| Compound | Space group | Method | Remark | Result |
|---|---|---|---|---|
| Cu3Au(100)/KN3(100) interface, fit 2 | - | ML-r2SCAN+rVV10 | this method failed a lab check | work of separation 0.5 J/m² |
| InSnB4O9 | P1 | ML-r2SCAN0 | - | electronic permittivity 3.1 |
| Hf5Ge3 in contact with InAlAs2(110) | - | ML-r2SCAN with HSE06 band edges | this method failed a lab check | electron barrier 0.4 eV |
| amorphous As25S75 (at.%) | - | ML-r2SCAN+D3 | a learned potential made the glass | estimated gap without tail states 2.2 eV |
| Ti2AsS | R3m | ML-r2SCAN | - | energy of formation -1.3 eV/atom |
| C19H20O | Cmc21 | ML-r2SCAN+rVV10 | - | bulk modulus 11 GPa |
| Si2PbO6 | Fm-3m | ML-r2SCAN+rVV10 | - | shear modulus 102 GPa |
| KNbO3/KxAg1−xNbO3 (x = 0.5) heterojunction, (001) orientation, at the in-plane lattice constant of GdScO3 | - | an ML model of a dielectric-dependent hybrid+SOC | this method failed a lab check | electron barrier from the first layer into the second 0.1 eV |